Predictions of a model fitted to DFT for materials that may not exist.

ML-r2SCAN gives amorphous InGePSe (atomic ratio In:Ge:P:Se = 6:21:10:63) (remark: a learned potential made the glass) a total dielectric constant (electronic + ionic) of 10.0.

ML-r2SCAN predicts that amorphous Si–B–O–N (22.1 at.% Si, 20.4 at.% B, 23 at.% O and 34.5 at.% N) (remark: a learned potential made the glass) has a total dielectric constant (electronic + ionic) of 5.57.